Surrogate-model predictions

According to ML-r2SCAN+rVV10, C2/m NbTe2(10-1) on Pnma PdSi(011) has a W_sep of 0.74 J/m^2.

According to ML-r2SCAN+rVV10, CaO2(001) (I4/mmm)/Li3Sb(100) (Fm-3m) has a W_sep of 1.09 J/m^2.